Surrogate-model predictions for real and hypothetical materials.

monoclinic B18As15H12C6N5 (space group P2_1/c, No. 14) / ML-DFT-r2SCAN / ε∞: 5.71